# Surrogate-model predictions for possibly hypothetical materials (not calculations)

Task: estimate the ML-DFT-r2SCAN result for AcAsO4 in P6222 (at 300 K).
Answer: isotopically pure lattice thermal conductivity 4.0 W/(m K)

Task: estimate the ML-DFT-r2SCAN result for yttrium palladium telluride (Y2PdTe) in Cmcm, no. 63.
Answer: phonon-limited resistivity at 300 K 62 μΩ cm